# Machine-learning estimates for possibly hypothetical materials (not simulated directly)

With ML-r²SCAN+rVV10 with HSE06 band edges, we obtain for Cu(110)/PrNbO4(22-1) (remark: this method failed a lab check; 4f levels left out) an n-type barrier height of 1.22 eV.

With ML-r²SCAN+rVV10 with HSE06 band edges, we obtain for Ag(100)/Ba3As2O8(0001) (remark: this method failed a lab check) an n-type barrier height of 3.20 eV.

With ML-r²SCAN+rVV10 with HSE06 band edges, we obtain for Au(111)/Cu2HgGeS4(110) (remark: this method failed a lab check) an n-type barrier height of 0.41 eV.

With ML-r²SCAN+rVV10 with HSE06 band edges, we obtain for SrPd5(0001)/CdF2(110) (remark: this method failed a lab check) an n-type barrier height of 0.43 eV.

With ML-r²SCAN+rVV10 with HSE06 band edges, we obtain for I4/mcm TiSb2(101) on Immm Sr2PdO3(001) (remark: this method failed a lab check) an n-type barrier height of 0.43 eV.

With ML-r²SCAN+rVV10 with HSE06 band edges, we obtain for In(001)/LiCl(100) (remark: this method failed a lab check) an n-type barrier height of 3.71 eV.

Calculations on Ir(111)/cubic CdSe(110) with ML-r²SCAN+rVV10 with HSE06 band edges (remark: this method failed a lab check) yield an n-type barrier height of -0.29 eV.

With ML-r²SCAN+rVV10 with HSE06 band edges, we obtain for Nb3Ge(100)/MgSiAs2(001) (remark: this method failed a lab check) an n-type barrier height of 0.78 eV.

With ML-r²SCAN+rVV10 with HSE06 band edges, we obtain for TaNi2(001)/SrMg2Sb2(10-11) (remark: this method failed a lab check) an n-type barrier height of 0.46 eV.

Calculations on Co2Si(001)/YOF(0001) with ML-r²SCAN+rVV10 with HSE06 band edges (remark: this method failed a lab check) yield an n-type barrier height of 3.11 eV.

With ML-r²SCAN+rVV10 with HSE06 band edges, we obtain for MgCu2(100)/CaF2(110) (remark: this method failed a lab check) an n-type barrier height of 2.32 eV.

Calculations on NbRh3(100)/Bi4Ge3O12(110) with ML-r²SCAN+rVV10 with HSE06 band edges (remark: this method failed a lab check) yield an n-type barrier height of 1.84 eV.

Calculations on hexagonal C(0001)/CaO(100) with ML-r²SCAN+rVV10 with HSE06 band edges (remark: this method failed a lab check) yield an n-type barrier height of 4.40 eV.

With ML-r²SCAN+rVV10 with HSE06 band edges, we obtain for Fm-3m Co2MnSi(111) on R-3m GeSb2Te4(0001) (remark: this method failed a lab check) an n-type barrier height of -0.05 eV.

Calculations on SiTe2(0001)/rhombohedral Ga2O3(0001) with ML-r²SCAN+rVV10 with HSE06 band edges (remark: this method failed a lab check) yield an n-type barrier height of 2.51 eV.

Calculations on Im-3m Nb(110) on P42/ncm AuBr(001) with ML-r²SCAN+rVV10 with HSE06 band edges (remark: this method failed a lab check) yield an n-type barrier height of 1.93 eV.

Calculations on Pbam Ru5Si3(010) on Pmc21 AlGaN2(010) [wurtzite (10-10)] with ML-r²SCAN+rVV10 with HSE06 band edges (remark: this method failed a lab check) yield an n-type barrier height of 2.00 eV.

Calculations on YMg(100)/hexagonal MoS2(0001) with ML-r²SCAN+rVV10 with HSE06 band edges (remark: this method failed a lab check) yield an n-type barrier height of 0.56 eV.

Calculations on AuSn(0001)/InNbO4(110) with ML-r²SCAN+rVV10 with HSE06 band edges (remark: this method failed a lab check) yield an n-type barrier height of 1.31 eV.

Calculations on Rh2P(100)/SrAgP(10-14) with ML-r²SCAN+rVV10 with HSE06 band edges (remark: this method failed a lab check) yield an n-type barrier height of 0.76 eV.

With ML-r²SCAN+rVV10 with HSE06 band edges, we obtain for Im-3m K(110) on P-421m AgYTe2(001) (remark: this method failed a lab check) an n-type barrier height of 0.10 eV.

Calculations on Rh(100)/CaS(100), coincidence cell 2 with ML-r²SCAN+rVV10 with HSE06 band edges (remark: this method failed a lab check) yield an n-type barrier height of 0.90 eV.

Calculations on NdMg2(100)/TmOI(001), coincidence cell 2 with ML-r²SCAN+rVV10 with HSE06 band edges (remark: this method failed a lab check; 4f levels left out) yield an n-type barrier height of 0.47 eV.

With ML-r²SCAN+rVV10 with HSE06 band edges, we obtain for TaB2(0001)/AlN(10-10) (remark: this method failed a lab check) an n-type barrier height of 2.47 eV.